Estimated by a model fitted to DFT

estimated r2SCAN+rVV10 gives cubic YPt2(100) on top of orthorhombic ZrO2(110) (remark: this method failed a lab check: work of separation) a work of separation per unit area of 2.27 J/m2.
estimated r2SCAN+rVV10 gives tetragonal Ta2Se(001) on top of cubic SrO(100) (remark: this method failed a lab check: work of separation) a work of separation per unit area of 0.44 J/m2.
estimated r2SCAN+rVV10 gives tetragonal TiAl(001) on top of tetragonal FePt(100) a work of separation per unit area of 5.54 J/m2.
estimated r2SCAN+rVV10 gives hexagonal Ti3SiC2(0001) on top of hexagonal Pt2B(0001) a work of separation per unit area of 6.22 J/m2.
estimated r2SCAN+rVV10 predicts that orthorhombic LaYO3(110) on top of rhombohedral B6As(01-12) has a work of separation per unit area of 1.71 J/m2.
estimated r2SCAN+rVV10 gives cubic NdCd(111) on top of trigonal Mg4Nb2O9(0001) (remark: this method failed a lab check: work of separation) a work of separation per unit area of 2.07 J/m2.
estimated r2SCAN+rVV10 predicts that cubic KBr(110) on top of hexagonal BN(0001) has a work of separation per unit area of 0.23 J/m2.
estimated r2SCAN+rVV10 predicts that tetragonal CuAu(001) on top of hexagonal Co(10-11) has a work of separation per unit area of 3.55 J/m2.
estimated r2SCAN+rVV10 predicts that cubic CoAl2O4(110) on top of orthorhombic HfGeTe4(010) has a work of separation per unit area of 0.6 J/m2.
estimated r2SCAN+rVV10 gives P6/mmm SrPd5(0001) on P-3m1 Co2AlSi2(11-20) a work of separation per unit area of 3.73 J/m2.
estimated r2SCAN+rVV10 gives the interface between Hf(0001) and V-ended A15-type V3Si(001) (remark: this method has passed no lab check, and failed one on pairs that react) an interface separation energy of 3.94 J/m2.
estimated r2SCAN+rVV10 gives tetragonal Cu2CdGeTe4(001) on top of orthorhombic PtO2(110) a work of separation per unit area of 1.06 J/m2.
estimated r2SCAN+rVV10 gives hexagonal Nb3Se4(10-10) on top of rhombohedral CdCN2(01-12) (remark: this method failed a lab check: work of separation) a work of separation per unit area of 1.12 J/m2.
estimated r2SCAN+rVV10 predicts that the interface between La(001) and ruthenium diboride-type RuB2(210) (remark: this method has passed no lab check, and failed one on pairs that react) has an interface separation energy of 3.07 J/m2.
estimated r2SCAN+rVV10 predicts that F-43m InP(110) on I-42d CuGaTe2(110) has a work of separation per unit area of 1.32 J/m2.
estimated r2SCAN+rVV10 gives cubic Pd(100) on top of cubic CoSi(100) a work of separation per unit area of 3.97 J/m2.
estimated r2SCAN+rVV10 gives cubic Ba3SnO(100) on top of tetragonal Cu2ZnSnS4(100) (remark: this method failed a lab check: work of separation) a work of separation per unit area of 2.19 J/m2.
estimated r2SCAN+rVV10 gives cubic Nb3Sn(110) on top of rhombohedral Mo3Te4(01-12) a work of separation per unit area of 2.63 J/m2.
estimated r2SCAN+rVV10 predicts that tetragonal YSi2(001) on top of orthorhombic TiGe2(111) has a work of separation per unit area of 1.87 J/m2.
estimated r2SCAN+rVV10 predicts that hexagonal Ti2InN(0001) on top of rhombohedral RbErO2(0001) (remark: this method failed a lab check: work of separation) has a work of separation per unit area of 0.43 J/m2.
estimated r2SCAN+rVV10 predicts that hexagonal NbSi2(10-10) on top of rhombohedral Ni3C(01-12) has a work of separation per unit area of 4.53 J/m2.
estimated r2SCAN+rVV10 gives the interface between Sc(0001) and rock salt-type KCl(001) (remark: this method failed a lab check: a work of adhesion's change between two substrates) an interface separation energy of 0.47 J/m2.
estimated r2SCAN+rVV10 predicts that tetragonal TaP(103) on top of orthorhombic TiSi(110) has a work of separation per unit area of 2.55 J/m2.
estimated r2SCAN+rVV10 gives Sr(111) on BaO-ended BaZrO3(001) (cubic perovskite structure) (remark: this method failed a lab check: a work of adhesion's change between two substrates) an interface separation energy of 0.64 J/m2.